triclinic BaLa7Mg5Sb3O24 (P1) | ML-HSE06 | low-frequency dielectric constant 23.5
TlCuS (Cmcm) | ML-r2SCAN | low-frequency dielectric constant 31.4
monoclinic As3PSe4Br4 (Cm) | ML-r2SCAN and r2SCAN+rVV10 | low-frequency dielectric constant 16.5
orthorhombic Cs2MnFe2AgF12 (Pnma) | ML-r2SCAN+U, with HSE06's ε∞ | low-frequency dielectric constant 8.3
rhombohedral sodium hexachlorotitanate(IV) (R3) | ML-r2SCAN | low-frequency dielectric constant 7.6
Cd2Fe3CrO8 (R-3m) | ML-r2SCAN+U, with HSE06's ε∞ | low-frequency dielectric constant 13.9
orthorhombic CsRbTlSb (Imm2) | ML-r2SCAN and r2SCAN+rVV10 | low-frequency dielectric constant 13.3
monoclinic Ba7Hf4O13(O2)2 (P21/c) | ML-r2SCAN and r2SCAN+rVV10 | low-frequency dielectric constant 24.1
antiperovskite Mg3BiN | ML-r2SCAN and r2SCAN+rVV10 | low-frequency dielectric constant 26.5
hexagonal Zn5Re4BN11 (P63/mmc) | ML-r2SCAN | low-frequency dielectric constant 19.0
FeP3O11 (C2/c) | ML-r2SCAN+U and HSE06 | low-frequency dielectric constant 6.30
monoclinic Ge(BF4)2 (C2) | ML-r2SCAN and r2SCAN+rVV10 | low-frequency dielectric constant 9.9
LiSmSe2 (R-3m) | ML-r2SCAN and r2SCAN+rVV10 | low-frequency dielectric constant 20.4
monoclinic MnGaTeO6 (C2/c) | ML-r2SCAN, with HSE06's ε∞ | low-frequency dielectric constant 13.0
tetragonal LiSeH (I4mm) | ML-r2SCAN and r2SCAN+rVV10 | low-frequency dielectric constant 6.9
rhombohedral Sr2CaB6O12 (R-3c) | ML-r2SCAN | low-frequency dielectric constant 6.6
TaC2O6 (P-4) | ML-r2SCAN | low-frequency dielectric constant 11.1
Fe3YO6 (Cmmm) | ML-r2SCAN and HSE06 | low-frequency dielectric constant 24.1
orthorhombic CaZnGeO4 (Cmcm) | ML-r2SCAN | low-frequency dielectric constant 9.4
monoclinic Mn2MoF7 (C2) | ML-r2SCAN | low-frequency dielectric constant 7.1
trigonal calcium metaniobate (P-3) | ML-r2SCAN+U | low-frequency dielectric constant 18.4
monoclinic MgFe3Se4 (Cm) | ML-r2SCAN+U and HSE06 | low-frequency dielectric constant 8.3
MgCN2 (I-4m2) | ML-r2SCAN | low-frequency dielectric constant 6.24
rhombohedral CsGdMo3S2O16 (R-3c) | ML-r2SCAN+U and HSE06 | low-frequency dielectric constant 8.0
orthorhombic BaYGa3O7 (Cmm2) | ML-PBEsol+U | low-frequency dielectric constant 12.5
monoclinic AcAl2Cr3Te4O19 (P21) | ML-r2SCAN+U and HSE06 | low-frequency dielectric constant 11.6
monoclinic SrRh2O4 (C2/c) | ML-r2SCAN | low-frequency dielectric constant 11.1
Ag3PS4 (R3c) | ML-r2SCAN | low-frequency dielectric constant 10.3
rhombohedral lithium metagallate (R-3m) | ML-r2SCAN+U and HSE06 | low-frequency dielectric constant 15.4
monoclinic rubidium hexatitanate (C2/m) | ML-r2SCANh | low-frequency dielectric constant 29.6
monoclinic KCrF4 (P21/c) | ML-r2SCAN+U and HSE06 | low-frequency dielectric constant 5.95
hexagonal Ba3O2Cl2 (P63) | ML-r2SCAN | low-frequency dielectric constant 10.9